Approximate values from a learned model for materials that may not exist (not simulated directly):

At the ML-r2SCAN+rVV10 level, BiPuS$_2$ (space group #129) shows a R(650 nm) of 39.2 %.